Surrogate-model predictions for known or invented materials (not simulated directly)

1. GaNbTe2S2 (No. 1): ML-r²SCAN+rVV10 and r²SCAN largest shear thickness coupling k2 3.5 %
2. HfZrRh2As2 (R3m): ML-r²SCAN largest shear thickness coupling k2 0.5 %
3. SrCaPbMoO6 (Pc): ML-r²SCAN largest shear thickness coupling k2 3.7 %
4. Li4Np2Sn3Te3S6 (No. 8): ML-r²SCAN+rVV10 and r²SCAN largest shear thickness coupling k2 3.1 %
5. CsCdCl3 (No. 160): ML-r²SCAN+rVV10 and r²SCAN largest shear thickness coupling k2 2.5 %
6. Ga2TeS2 (I41md): ML-r²SCAN+rVV10 and r²SCAN largest shear thickness coupling k2 0.5 %
7. Y3CuGeS7 (No. 173): ML-r²SCAN and HSE06 largest shear thickness coupling k2 28.0 %
8. SrHfSnS5 (No. 19): ML-r²SCAN largest shear thickness coupling k2 0.8 %
9. Ba2Ca2Zr2Nb2O11 (No. 6): ML-r²SCAN largest shear thickness coupling k2 1.0 %
10. BeCrSF5 (No. 4): ML-r²SCAN+U and HSE06 largest shear thickness coupling k2 1.7 %
11. Sr2Si3O8 (No. 154): ML-r²SCAN largest shear thickness coupling k2 0.3 %
12. TiNb(PO4)3 (No. 161): ML-r²SCAN largest shear thickness coupling k2 0.1 %
13. Sc4SCl6 (No. 186): ML-r²SCAN largest shear thickness coupling k2 0.4 %
14. BeGaSiP3 (C222): ML-r²SCAN largest shear thickness coupling k2 0.2 %
15. LiMgBeAsP2 (No. 1): ML-r²SCAN+rVV10 and r²SCAN largest shear thickness coupling k2 1.1 %
16. Mg2Sn2AsSb3 (C2): ML-r²SCAN+rVV10 and r²SCAN largest shear thickness coupling k2 0.1 %
17. Ca2Mg2GeTe5 (No. 1): ML-r²SCAN+rVV10 and r²SCAN largest shear thickness coupling k2 11.5 %
18. Ba2OTe (Pmn21): ML-r²SCAN+rVV10 and r²SCAN largest shear thickness coupling k2 8.8 %
19. Tl6Fe6Te3S7 (No. 5): ML-r²SCAN+rVV10 and HSE06 largest shear thickness coupling k2 1.3 %
20. SrCu2SnSeO3 (No. 1): ML-r²SCAN+rVV10 and r²SCAN largest shear thickness coupling k2 7.6 %
21. Y4GaSi9N17 (No. 1): ML-r²SCAN largest shear thickness coupling k2 5.8 %
22. Bi2SnO4 (No. 1): ML-r²SCAN largest shear thickness coupling k2 26.5 %
23. HgAsP (No. 160): ML-r²SCAN+rVV10 and r²SCAN largest shear thickness coupling k2 0.6 %
24. Na2HgSnSe4 (No. 7): ML-r²SCAN largest shear thickness coupling k2 9.5 %